ML estimates:

Ag1 As1 O8 V2 [C2/m]; ML-r2SCAN meta-GGA; average electron effective mass 2.48 mₑ
Cu1 Ga1 S3 Zr1 [P2₁/m]; ML-r2SCAN meta-GGA; average electron effective mass 0.83 mₑ
ordered SnI₀.₅Br₁.₅ [C2/m]; ML-r2SCAN+rVV10; average electron effective mass 0.48 mₑ
Li1 Sb1 Te2 [R-3m]; ML-r2SCAN+rVV10; average electron effective mass 0.200 mₑ
Pb3Yb4O12 [P-1]; ML-r2SCAN meta-GGA; average electron effective mass 1.38 mₑ
ZrTi2O5 [C2/c]; ML-r2SCAN+U; average electron effective mass 2.45 mₑ
Cu1 Fe1 O4 Sc1 [P2/m]; ML-r2SCAN+U; average electron effective mass 4.3 mₑ
KCe2N3 [P63/mmc]; ML-r2SCAN meta-GGA; average electron effective mass 12.5 mₑ
Ge1 O5 S1 [P-1]; ML-r2SCAN+U; average electron effective mass 0.56 mₑ
Cs3MnCl5 [I4/mcm]; ML-r2SCAN+U+rVV10; average electron effective mass 13.2 mₑ
Hf1 Mg1 Te6 Y2 [P3m1]; ML-r2SCAN+rVV10; average electron effective mass 0.61 mₑ
Mo16H28MnN10O10 [P-1]; ML-r2SCAN+rVV10; average electron effective mass 7.6 mₑ
AgHfF6 [Ama2]; ML-r2SCAN meta-GGA; average electron effective mass 7.1 mₑ
Li2AgAuCl6 [I4/mmm]; ML-r2SCAN+rVV10; average electron effective mass 0.91 mₑ
sulfuric anhydride [Pnma]; ML-r2SCAN meta-GGA; average electron effective mass 0.71 mₑ
Lu1 O1 P1 Zn1 [P4/nmm]; ML-r2SCAN meta-GGA; average electron effective mass 0.53 mₑ